ML estimates for known or invented materials (not simulated directly):

formula	symmetry	theory	remark	highest-frequency Γ mode without LO–TO splitting [1/cm]
Mg2 O6 Sb1 Sc1	R-3	ML-PBEsol+U	without LO-TO splitting	714
CuSc3O6	P-1	ML-DFT-r2SCAN	without LO-TO splitting	675
CoMnSnO<sub>4</sub> (cobalt manganese tin oxide)	P4<sub>1</sub>22	ML-r2SCAN+U	without LO-TO splitting	651
FeSnSb (iron tin antimonide)	P2<sub>1</sub>3	ML-r2SCAN+rVV10	without LO-TO splitting	223
Ag1 Au1 Mn2 Sc2 Se4 Te3	R3	ML-DFT-r2SCAN	without LO-TO splitting	237
Ba2Y3Zn2BiO11	C2	ML-DFT-r2SCAN	without LO-TO splitting	617
DyCuAuSe2S	Pnma	ML-DFT-r2SCAN	without LO-TO splitting	316
Ag1 Bi1 S1 Te1	R-3m	ML-r2SCAN+rVV10	without LO-TO splitting	219
ordered SiTe<sub>0.5</sub>Se<sub>1.5</sub>	Cm	ML-r2SCAN+rVV10	without LO-TO splitting	489
Tl3Zn2F7	I4/mmm	ML-DFT-r2SCAN	without LO-TO splitting	420
Ac1 Au2 O16 S4	C2/m	ML-DFT-r2SCAN	without LO-TO splitting	1292
BaLaAsO	Pmc21	ML-r2SCAN+U	without LO-TO splitting	399